Task: estimate the ML-r2SCAN+rVV10 result for Al1 Cl2 (Pnna).
Answer: valence-band separation Ev1 − Ev2 0.01 eV

Task: estimate the ML-r2SCAN meta-GGA result for YPt3Au (I4mm).
Answer: SOC-corrected cohesive energy 5.4 eV per atom

Task: estimate the ML-r2SCAN+rVV10 result for Bi4 Sb3 Sc3 Se1 Ti1 (P3).
Answer: Im ε_inter at ħω = 0.75 eV 26

Q: What does ML-r2SCAN meta-GGA give for Co2 Ga4 Rh1 Sr1 (R-3m)?
A: The Im ε_inter at ħω = 5 eV is 7.4.

Q: What does ML-r2SCAN meta-GGA give for Nb3 Sn1 Ti4 (P4/mmm)?
A: The Im ε_inter at ħω = 0.75 eV is 68.

Task: estimate the ML-r2SCAN meta-GGA result for Au5 Mg4 Y1 (P4/mmm).
Answer: elastic stiffness constant C44 50 GPa

Task: estimate the ML-r2SCAN+rVV10 result for C16H14ClNO4 (P-1).
Answer: D_calc 1.5 g/cm3

Q: What does ML-r2SCAN meta-GGA give for Cu1 Pb1 Y1 (P63mc)?
A: The Im ε_inter at ħω = 5 eV is 9.